Neural-network predictions for materials that may not exist (not first-principles results).

Calculations on Ca3Ni8Au (R3m) with ML-DFT (r2SCAN) yield a ρ·λ of 18.4 ×10⁻¹⁶ Ω m².

With ML-DFT (r2SCAN), we obtain for cubic Ti18Al3FeSb4 (Pm-3) an ε2 at 0.5 eV excluding the intraband (Drude) term of 80.

Calculations on tetragonal CsZn5Cd2HI15 (I4/mmm) with ML-r2SCAN+rVV10 shifted to the HSE06 gap yield a no(589 nm) of 2.15.

Calculations on cubic Na12LiH16Os (Fm-3m) with ML-DFT (r2SCAN) yield an average volume per atom of 12.1 A^3/atom.

With ML-DFT (r2SCAN), we obtain for trigonal La5In4Ga2Sn2Pt13 (P3m1) a root mean square (RMS) electron velocity on the Fermi surface of 5.04 ×10⁵ m/s.

Calculations on Al2SbP (P-4m2) with ML-r2SCAN+rVV10 and r2SCAN yield a highest shear-mode piezoelectric charge coefficient of 1.39 pC/N.

With ML-HSE06+SOC, we obtain for AlAs0.75P0.25/Si0.875Ge0.125 on In0.125Al0.875As(001) a predicted energy gap of AlAs0.75P0.25 of 1.77 eV.

With ML-DFT (r2SCAN), we obtain for monoclinic La2GdBiO6 (C2) a largest electromechanical coupling k_t² of 2.26 %.

Calculations on Ca2MgLa3Al4 (P-4m2) with ML-DFT (r2SCAN) yield a Young modulus of 64 GPa.

With ML-DFT (r2SCAN), we obtain for tetragonal Y3Ga8Si7Ir28C17 (P4/mbm) a bulk modulus of 260 GPa.

With ML-DFT (r2SCAN), we obtain for hexagonal La2NbRh3Be12 (P6/mmm) a bulk modulus of 122 GPa.

Calculations on Zr9Tl6H2Pt3 (C2/m) with ML-DFT (r2SCAN) yield a universal anisotropy index A^U of 0.274.